Machine-learning estimates, not calculations

estimated HSE06 run on 3C-SiC, ruthenium replacing a carbon atom next to zinc on the carbon site finished: pair binding energy for a Fermi level at the conduction band's bottom = 1.19 eV
surrogate HSE06 run on HfSiO4 in I41/amd, Al_Hf-Ge_Hf complex finished: energy gain upon Al_Hf(0) + Ge_Hf(0) → Al_Hf–Ge_Hf(0) = 0.25 eV
ML-predicted HSE06 run on MgO in Fm-3m, one Mn atom in an interstitial position next to the Na_i defect finished: binding energy (positive if they attract) (Mn_i(+3) + Na_i(+1) → Mn_i–Na_i(+4)) = -1 eV
estimated HSE06 run on α-Al2O3 in R-3c, Nb at a site normally held by Al and an extra Cu atom between lattice sites side by side finished: pair binding energy (Nb_Al(+2) + Cu_i(+2) → Nb_Al–Cu_i(+4)) = -1.27 eV
surrogate HSE06 run on wurtzite GaN, Cr interstitial and one Y atom in place of a host Ga atom side by side finished: defect-pair binding energy for Y_Ga(0) + Cr_i(+2) → Y_Ga–Cr_i(+2) = 0.31 eV
ML-HSE06 run on rutile TiO2, W on Ti's site next to a vacancy of O finished: energy gain upon W_Ti(+2) + v_O(+2) → W_Ti–v_O(+4) = 0.09 eV
surrogate HSE06 run on tetragonal SnO, nearest-neighbour configuration of Cl at a site normally held by O and K occupying one Sn site finished: energy gain upon Cl_O(+1) + K_Sn(-1) → Cl_O–K_Sn(0) = 0.37 eV
surrogate HSE06 run on monoclinic HfO2, C at an O site next to substitutional Ni on the Hf sublattice finished: association energy for C_O(+6) + Ni_Hf(-2) → C_O–Ni_Hf(+4) = 4.2 eV
ML-HSE06 run on w-AlN, complex of an interstitial Ni atom and a single As atom replacing N at nearest-neighbour separation finished: E_B (neutral) = 0.42 eV
estimated HSE06 run on bulk hexagonal BN, complex of a C_N substitution and Sn substituting for B finished: binding energy (positive if they attract) (between neutral defects) = 3.49 eV
ML-estimated HSE06 run on germanium, Bi_Ge-V_Ge pair finished: binding energy (positive if they attract) (between neutral defects) = 1.91 eV
ML-predicted HSE06 run on zinc-blende GaAs in F-43m, Be on the Ga sublattice with substitutional Re on the Ga site as its nearest neighbour finished: pair binding energy (Be_Ga(-1) + Re_Ga(0) → Be_Ga–Re_Ga(-1)) = 0.03 eV
ML-estimated HSE06 run on HfZrO4 in Pc, W_Zr substitutional defect and the Fe interstitial side by side, an ordered alloy finished: equilibrium binding energy at the host's own trapped hole's level = -0.78 eV
ML-predicted HSE06 run on α-quartz SiO2 in P3221, substitutional Hf on the Si sublattice paired with substitutional Re on the Si sublattice finished: reaction energy gain for Hf_Si(0) + Re_Si(+2) → Hf_Si–Re_Si(+2) = 0.25 eV
estimated HSE06 run on wurtzite BeO in P63mc, W_Be-Fe_i pair finished: binding energy (attraction positive) for W_Be(+1) + Fe_i(0) → W_Be–Fe_i(+1) = 1.4 eV
ML-estimated HSE06 run on InGaZnO4 in P2/m, Sc on Zn's site next to Si on Zn's site, an ordered alloy finished: Fermi-level-dependent binding energy at mid-gap = -0.5 eV